Machine-learning estimates, not calculations

According to ML-HSE06, Ca on Ga's site next to interstitial Ni in beta-Ga2O3 (C2/m) (remark: shallow levels aren't counted) has an energy of the +2/+1 transition below the conduction band bottom of 3.99 eV.
At the surrogate HSE06 level, a Cd atom occupying a Ga site paired with a N interstitial in wurtzite GaN (remark: shallow levels aren't counted) shows a E_C − ε(0/-1) of 0.54 eV.